Compound & Space group & Functional & Result \\
\hline
PtSnO₄(CO₂) & Pmn2₁ & ML-r²SCAN & ε_elec from r2SCAN 5.04 \\
Sr₄Zr₅Ge₄O₂₂ & C2/m & ML-HSE06, on the structure from r²SCAN & high-frequency dielectric constant (HSE06) 3.37 \\
Ba₇MnFe₆F₃₄ & C2/m & ML-HSE06 & electronic contribution to the dielectric constant 2.40 \\
Bi₂TeO₆ & P2₁/c & ML-r²SCAN & electronic contribution to the dielectric constant 4.15 \\
CsAgThTe3 & P21/m & ML-r²SCAN & ε_elec from r2SCAN 6.42 \\
Ca₃AlHO₄ & Pnma & ML-HSE06 & electronic contribution to the dielectric constant 3.24 \\
Mo₃Se₄O₂ & P3m1 & ML-HSE06 & electronic contribution to the dielectric constant 10.5 \\
CuInCaS₄ & Cc & ML-r²SCAN & ε_elec from r2SCAN 9.1 \\
K₂Cd₃Ge₂Se₈ & Aea2 & ML-r²SCAN & ε_elec from r2SCAN 5.40 \\
BaO2 & C2/c & ML-r²SCAN and r²SCAN+rVV10 & electronic contribution to the dielectric constant 3.37 \\
Al₂InGaTe₆ & P422 & ML-HSE06 & electronic contribution to the dielectric constant 7.93 \\
SrLiZnSbS₄ & I-4m2 & ML-r²SCAN & electronic contribution to the dielectric constant 7.48 \\
Gd₂Y₂SnTe₃S₅ & P-1 & ML-r²SCAN & electronic contribution to the dielectric constant 8.3 \\
RbNaMoO₄ & Cc & ML-HSE06 & electronic contribution to the dielectric constant 2.44 \\
ZnTi(AsO₄)₂ & P-1 & ML-HSE06 & electronic contribution to the dielectric constant 3.89 \\
MnTi(SeO₄)₃ & R3c & ML-HSE06 & electronic contribution to the dielectric constant 3.25 \\